Rough figures, taken from calculations and perturbed at random.

For Tl in place of Ge at the interface of GaAs on Ge(110) (1.46×10¹⁴ per cm²), we find the approximate HSE06 hybrid DFT segregation energy (from the interior of Ge) to be -0.2 eV.
With exchange and correlation described by approximate HSE06 hybrid DFT, the migration barrier (in all three dimensions) for S hopping between interstitial positions in anatase TiO$_{2}$ (2+ charge state) is about 1.04 eV.
Evaluating the migration barrier (in all three dimensions) for diffusion of the $\mathrm{Se_{C}}$-$\mathrm{Va_{C}}$ complex in diamond-cubic C (neutral charge state) (remark: r2SCAN's barrier changed by +0.40 eV from the smaller supercell to the larger, so it may not be converged in the cell's size; The program warned of excitonic_instability at the lowest form or on the highest hop, so an electronic state may not be the lowest; At the highest saddle the closed shell isn't the lowest electronic state) with approximate HSE06 hybrid DFT gives 8.9 eV.
Entry for a P substitutional on Si neighboring a F substitutional on O in quartz (SiO$_{2}$) (#154): approximate HSE06 hybrid DFT transition level above valence band (0/-2) = about 7.12 eV.
Note that the approximate r2SCAN+rVV10 with HSE06 band edges conduction offset (film less substrate) for monoclinic MgWO$_{4}$(010) covered by orthorhombic AlGaN$_{2}$(010) [wurtzite (10-10)] is about 1.9 eV.
Approximate r2SCAN meta-GGA predicts the lowest energy found relative to the nearest pair (charge -1, 3.95 Å apart) for a F substitutional on O neighboring a C substitutional on O in monoclinic ordered Hf$_{0.5}$Zr$_{0.5}$O$_{2}$ (#7, atomically ordered alloy) to be about 0.14 eV.
If approximate HSE06 hybrid DFT is used for zinc replacing germanium or silicon at the interface between the Ge layer and the Si$_{0.25}$Ge$_{0.75}$(001) substrate (1.59×10¹⁴ atoms/cm²) (remark: the alloy is an ordered stand-in), the resulting segregation energy (from the interior of Ge) is 0.02 eV.
Within the approximate r2SCAN meta-GGA approximation, the solute-vacancy binding energy (positive if they attract) for diffusion of the $\mathrm{Ge_{Cu}}$-$\mathrm{Va_{Cu}}$ complex in fcc Cu takes the value 0.29 eV.
With approximate r2SCAN+rVV10 with HSE06 band edges, the valence offset (film less substrate) for rhombohedral Sb$_{2}$TeSe$_{2}$(0001) covered by cubic ZrO$_{2}$(111) is about -2.6 eV.
The approximate r2SCAN meta-GGA functional places the segregation energy (from the interior of InP) for B in place of Al or In at the interface of In0.5Al0.5As on InP(001) (1.43×10¹⁴ per cm²) at -0.06 eV.
Question: For the 2D heterostructure PbBi$_{2}$Te$_{4}$/ZrSeS (remark: this method failed a lab check: barrier for holes), what is the hole barrier from the lower sheet into the upper in approximate r2SCAN+rVV10 with HSE06 band edges? Answer: -0.9 eV.
The approximate r2SCAN (VASP, relaxed) functional places the shift of the electron barrier for the carbon impurity in an open-volume site of an amorphous Ti$_{0.50}$Si$_{0.50}$ contact film on silicon (site 1, empty coordination shell, sample 12) at about -0.09 eV.
Density functional theory with approximate r2SCAN with HSE06 band edges puts the hole barrier for the NiSb$_{2}$/InAlP$_{2}$(001) interface (remark: this method failed its lab check) at 1.7 eV.
Based on approximate r2SCAN meta-GGA, the segregation energy (from the interior of AlN) for Fe in place of Al or Ga at the interface of AlN on GaN(0001) (2.85×10¹⁴ per cm²) is estimated at about 0.0 eV.
